Machine-learning estimates, not calculations

BeO(0001)B [P63mc]/GaF3(01-12) [R-3c]; ML-predicted r2SCAN+rVV10; work of separation per unit area 0.7 J/m2
TaMoN(001) [P4/nmm]/BaAg2(112) [Imma]; ML-predicted r2SCAN+rVV10; work of separation per unit area 1.2 J/m2
Ti2GaC(0001) [P63/mmc]/TaON(100) [P21/c]; ML-predicted r2SCAN+rVV10 (remark: this method failed a lab check: work of separation); work of separation per unit area 3.9 J/m2
TaN(100) [Fm-3m]/YCuS2(100) [Pnma]; ML-predicted r2SCAN+rVV10 (remark: this method failed a lab check: work of separation); work of separation per unit area 1 J/m2
Ac(111) [Fm-3m]/TbHg(100) [Pm-3m]; ML-predicted r2SCAN+rVV10; work of separation per unit area 2.1 J/m2
AlNbO4(20-1) [C2/m]/YCuS2(101) [Pnma]; ML-predicted r2SCAN+rVV10; work of separation per unit area 0.7 J/m2
LaPt2(111) [Fd-3m]/Ti2GaC(0001) [P63/mmc]; ML-predicted r2SCAN+rVV10; work of separation per unit area 3.5 J/m2
Pm-3m TiIr3(110) on P-1 Mg2V2O7(001); ML-predicted r2SCAN+rVV10 (remark: this method failed a lab check: work of separation); work of separation per unit area 1.6 J/m2
NiSi(001) [Pnma]/Hf3AlN(021) [Cmcm]; ML-predicted r2SCAN+rVV10; work of separation per unit area 4.3 J/m2
Nb(110) on CaTiO3(001) (orthorhombic perovskite structure); ML-predicted r2SCAN+rVV10 (remark: this method failed a lab check: a work of adhesion's change between two substrates); interface separation energy 2.1 J/m2
CoPt(001) [P4/mmm]/Tm2O2S(0001) [P-3m1]; ML-predicted r2SCAN+rVV10 (remark: this method failed a lab check: work of separation); work of separation per unit area 2 J/m2
SrBiO3(010) [P21/c]/TiS3(10-1) [P21/m]; ML-predicted r2SCAN+rVV10; work of separation per unit area 0.8 J/m2
Sr(001) bonded to CeO2(111) (fluorite type); ML-predicted r2SCAN+rVV10 (remark: this method failed a lab check: a work of adhesion's change between two substrates); interface separation energy 1.8 J/m2
YNi2(110) [Fd-3m]/ZnSnAs2(110) [I-42d]; ML-predicted r2SCAN+rVV10 (remark: this method failed a lab check: work of separation); work of separation per unit area 2.5 J/m2
SrHfO3(010) [Pnma]/HfO2(001) [P42/nmc]; ML-predicted r2SCAN+rVV10; work of separation per unit area 1.9 J/m2
P63/mmc Ti3Al(0001) on P4mm PbTiO3(100); ML-predicted r2SCAN+rVV10 (remark: this method failed a lab check: work of separation); work of separation per unit area 2.9 J/m2